These calculated values have been blurred a little, so none is exact

wurtzite GaN, first-neighbour pair formed by a single As atom replacing N and O at a site normally held by N by approximate HSE06 => neutral complex dissociation energy 0.04 eV
monoclinic HfO2 (P21/c), tungsten atom occupying a hafnium site beside barium at a hafnium site by approximate HSE06 => distance of the 0/-1 level below the conduction band 2.28 eV
Si-I, B_Si substitution paired with a Zn atom occupying a Si site by approximate HSE06 (remark: at or just beyond a band edge in HSE06) => transition level above valence band (-2/-3) 1.38 eV
3C-SiC (F-43m), P occupying one Si site immediately neighbouring C at a site normally held by Si by approximate HSE06 => equilibrium binding energy at mid-gap 0.06 eV
β-Ga2O3, F on the O sublattice immediately neighbouring Mg substituting for Ga by approximate HSE06 => +1/0 ionization level above the VBM 0.29 eV